Estimates for ideal, clean interfaces

When the Ti5Se4(110)/BaS3(001) interface is calculated with ML-r²SCAN+rVV10 (remark: this method failed a lab check: work of separation), the work per unit area to separate the interface into two free surfaces is 1.24 J/m2.